Estimated by a model fitted to DFT

compound  method  remark  ideal work of separation [J/m²]
SrTiN2 (001) on an AlAs (110) substrate  ML-predicted r²SCAN+rVV10  -  0.94
Ta4AlC3 (0001) on a RuAl2 (001) substrate  ML-predicted r²SCAN+rVV10  this method failed a lab check: work of separation  4.43
hexagonal CdS (11-20) on a PbSe (111) substrate  ML-predicted r²SCAN+rVV10  -  0.46
NbC (001)–CoAl (110) interface  ML-predicted r²SCAN+rVV10  this method has passed no lab check, and failed one on pairs that react  2.67
CaPdF6 (10-11) on an InF3 (10-11) substrate  ML-predicted r²SCAN+rVV10  -  0.85
RbIO3 (11-20) on a Ca2Sn (100) substrate  ML-predicted r²SCAN+rVV10  -  1.27
NdPt2 (110) on a rhombohedral Ga2O3 (01-12) substrate  ML-predicted r²SCAN+rVV10  this method failed a lab check: work of separation  2.11
Nb3Te (110) on a B6O (01-12) substrate  ML-predicted r²SCAN+rVV10  this method failed a lab check: work of separation  4.1